Surrogate-model predictions (not simulated directly).

Calculations on BaSc2Ni2BiO9 (space group P4mm) with ML-HSE06 hybrid DFT yield a predicted band gap of 0.00 eV.
Calculations on monolayer SnS on Sb(0001) with ML-r2SCAN+rVV10 yield a unrelaxed work of separation of 0.35 J/m².
Calculations on GdSi2 on CdZnTe2(001) with ML-r2SCAN meta-GGA yield an interface energy of -0.47 J/m².
With ML-r2SCAN+rVV10, we obtain for La2PdS3 (space group C2/c) a mean electron mass of 0.67 electron masses.
Calculations on the interface of GaAs1−xSbx (x = 0.4375) with In0.3125Al0.25Ga0.4375As0.8125Sb0.1875, pseudomorphic on GaAs(001) with ML-HSE06 + SOC (remark: this method failed a lab check) yield an electron barrier from the first layer into the second of -0.13 eV.
With ML-r2SCAN with HSE06's shift, we obtain for amorphous W oxynitride with 38% N (remark: a learned potential made the glass; this method failed a lab check) a predicted Tauc gap of 3.03 eV.
With ML-r2SCAN meta-GGA, we obtain for Zr4Sc16Ni15Ir5 (space group P4/mmm) a plasma frequency of 4.01 eV.
With ML-r2SCAN meta-GGA, we obtain for the La impurity in Ir at T = 550 K a free energy of segregation to grain boundaries of -2.20 eV.